According to ML-HSE06 + SOC, GaAs0.375P0.625/In0.625Al0.375P on GaAs(001) (remark: this method failed a lab check) has an electron barrier from the first layer into the second of 0.1 eV.

At the ML-HSE06 + SOC level, the In0.4375Al0.1875Ga0.375P–AlGaAs (93.75% Al) heterointerface on Al0.5Ga0.5P(110) (remark: this method failed a lab check) shows an electron barrier from the first layer into the second of -0.2 eV.

According to ML-HSE06 + SOC, In0.1875Ga0.8125As0.75P0.25/In0.25Ga0.75As0.4375Sb0.5625 on Sn(110) (remark: this method failed a lab check) has an electron barrier from the first layer into the second of 0.4 eV.

According to ML-HSE06 + SOC, Hg0.4375Cd0.5625S/AlP0.4375Sb0.5625 on GaAs(001) (remark: this method failed a lab check) has an electron barrier from the first layer into the second of 1.0 eV.